| crystal | space group | method | static relative permittivity |
|---|---|---|---|
| Ac3La2Pm3Al8O24 | R-3m | ML-DFT (r2SCAN) | 28.0 |
| cubic dipotassium tungstate (K2WO4) | Fd-3m | ML-r2SCANh | 6.00 |
| orthorhombic LiBiO2 | Ibam | ML-r2SCANh | 17.6 |
| triclinic Ba2SeS6 | P-1 | ML-r2SCAN and r2SCAN+rVV10 | 10.3 |